Properties predicted by machine learning for known or invented materials (not first-principles results)

| crystal | symmetry | case | functional | remark | result |
|---|---|---|---|---|---|
| Sr2InRuO6 | P21/c | (111) surface | ML-r2SCAN | - | VBM depth below vacuum 5.60 eV |
| monoclinic Cu2Mn3O8 (100) | C2/m | - | ML-r2SCAN | - | VBM depth below vacuum 6.38 eV |
| monoclinic Ca2VO4Cl | C2/m | - | ML-r2SCAN and r2SCAN+rVV10 | - | ε(0) 9.2 |
| orthorhombic SrAu2As4 (010) | Fddd | - | ML-r2SCAN | - | WF 3.98 eV |
| rhombohedral ThTaN3 | R3m | - | ML-r2SCAN | without LO-TO splitting | maximum zone-center phonon frequency (no LO-TO splitting) 756 cm⁻¹ |
| monoclinic Mn6P6WAu6O39 | P21/m | - | ML-HSE06 | - | optical dielectric constant 4.53 |
| orthorhombic BaO | Pnma | - | ML-r2SCAN and r2SCAN+rVV10 | - | ε(0) 28.9 |
| cubic Lu2RuGe6 | F-43m | - | ML-r2SCAN | - | G-modulus 51 GPa |
| cubic Sr2CoNbO6 (111) | Fm-3m | from the bulk band edges | ML-r2SCAN+U | - | VBM depth below vacuum 5.03 eV |
| tetragonal CaBi4 (211) | P4/mbm | - | ML-r2SCAN | - | surface energy per unit area 0.32 J m-2 |
| MoSi2/ZnTe(001) Schottky junction | - | - | ML-r2SCAN | - | areal energy density of the interface 2.13 J m-2 |
| tetragonal NaBa4Be2Zr2B6O18F3 | P42nm | - | ML-r2SCAN | without LO-TO splitting | maximum zone-center phonon frequency (no LO-TO splitting) 1394 cm⁻¹ |